Surrogate-model predictions

## bct In(110)/orthorhombic CaAg(111)
ML-estimated r2SCAN+rVV10 results
work of separation: 1.49 J/m²

## V(110) on TaC(110) (rock salt structure)
ML-estimated r2SCAN+rVV10 results
remark: this method has passed no lab check, and failed one on pairs that react
work of separation: 5.59 J/m²

## I4/m Ti4O5(001) on I-42m Ag2BaGeS4(001)
ML-estimated r2SCAN+rVV10 results
remark: this method failed a lab check: work of separation
work of separation: 1.11 J/m²

## full-Heusler Co2FeAl(100)/tetragonal VNi3(001)
ML-estimated r2SCAN+rVV10 results
work of separation: 5.15 J/m²

## hexagonal NiSb(10-10)/orthorhombic Ge2ON2(100)
ML-estimated r2SCAN+rVV10 results
remark: this method failed a lab check: work of separation
work of separation: 1.7 J/m²

## Ta(110) on V2C(111) (ζ-Fe2N structure)
ML-estimated r2SCAN+rVV10 results
remark: this method has passed no lab check, and failed one on pairs that react
work of separation: 4.5 J/m²

## interface between W(110) and SiO2(001) (α-cristobalite type)
ML-estimated r2SCAN+rVV10 results
remark: this method failed a lab check: a work of adhesion's change between two substrates
work of separation: 2.24 J/m²

## orthorhombic PtGe2(110)/tetragonal NbAs(101)
ML-estimated r2SCAN+rVV10 results
work of separation: 2.02 J/m²